formula  symmetry  method  hole mass [m₀]
orthorhombic MgN$_{4}$Sr$_{2}$W  Pmmn, #59  ML-r2SCAN  1.46
Tl8VCrCl15  I-42m  ML-r2SCAN+U+rVV10  3.7
Cs2RbLi3Mg3Br12  Imma  ML-r2SCAN  2.62
trigonal As$_{2}$KRbSn$_{2}$  P3m1, #156  ML-r2SCAN+rVV10  0.38